Surrogate-model predictions

ML-estimated r²SCAN+rVV10 run on KAgO (101) [I4/mmm] with an InBi (102) [P4/nmm] overlayer (remark: this method failed a lab check: work of separation) finished: work of separation W_sep = 0.56 J/m^2
ML-estimated r²SCAN+rVV10 run on B6P (10-11) [R-3m] with a TbZn (110) [Pm-3m] overlayer (remark: this method failed a lab check: work of separation) finished: work of separation W_sep = 3.29 J/m^2
ML-estimated r²SCAN+rVV10 run on Al (001)/HfN (001) (remark: this method has passed no lab check, and failed one on pairs that react) finished: work of separation W_sep = 2.13 J/m^2
ML-estimated r²SCAN+rVV10 run on V3B2 (110) [P4/mbm] with a Pt2Si (100) [I4/mmm] overlayer finished: work of separation W_sep = 4.91 J/m^2
ML-estimated r²SCAN+rVV10 run on I41/amd ScVO4(110) on I4/mcm RbN3(101) finished: work of separation W_sep = 0.69 J/m^2
ML-estimated r²SCAN+rVV10 run on SmSI (0001) [R-3m] with a BeO (0001)A [P63mc] overlayer finished: work of separation W_sep = 0.26 J/m^2
ML-estimated r²SCAN+rVV10 run on LiGa (110) [Fd-3m] with a SrRuO3 (100) [Pnma] overlayer finished: work of separation W_sep = 1.96 J/m^2
ML-estimated r²SCAN+rVV10 run on C2/m TaAs2(20-1) on Pnnm OsSb2(101) (remark: this method failed a lab check: work of separation) finished: work of separation W_sep = 1.78 J/m^2